amorphous Se₀.₅₂P₀.₃₄Te₀.₁₄ was studied in ML-r2SCAN+rVV10 (remark: a learned potential made the glass), where its mass density ρm equals 4.0 g/cm^3.